Estimated by a model fitted to DFT

Substitutional F on the Te site and the Cl-on-Te substitution side by side in zinc-blende CdTe was studied in surrogate HSE06, where its binding energy with the Fermi level at the conduction band's bottom equals 0.59 eV.
Lutetium migration by the vacancy mechanism in Rh [Fm-3m] (fcc, on Rh's site, paired with a vacancy of Rh) was studied in surrogate r2SCAN, where its activation energy for migration equals 2.13 eV.
The Hf_Ge-La_Ge pair in rutile GeO2 [P42/mnm] was studied in ML-predicted HSE06, where its binding energy with the Fermi level at the conduction band's bottom equals 0.13 eV.
The nearest-neighbour pair of the K interstitial and an extra F atom between lattice sites in α-quartz SiO2 [P3221] was studied in ML-HSE06, where its binding energy (positive if they attract) (F_i(-1) + K_i(+1) → F_i–K_i(0)) equals 1.52 eV.
A pair made of a cadmium substitutional and a vanadium interstitial in diamond-cubic Ge was studied in ML-predicted HSE06 hybrid DFT, where its E_bind (> 0 is attractive) for EF at midgap equals 1.29 eV.
Within estimated HSE06, the P_Hf-Zr_Hf complex in m-HfO2 is found to have a complex binding energy, P_Hf(-1) + Zr_Hf(0) → P_Hf–Zr_Hf(-1) of 0.05 eV.
Within surrogate r2SCAN, tantalum migration by the interstitial mechanism in ZnTe [F-43m] (zinc-blende, charge +4) is found to have a migration barrier of 1.67 eV.
A rhenium atom occupying a molybdenum site beside fluorine in place of one sulfur atom in molybdenite (MoS2) [P63/mmc] was studied in ML-predicted HSE06, where its pair binding energy at total charge 0 equals 0.39 eV.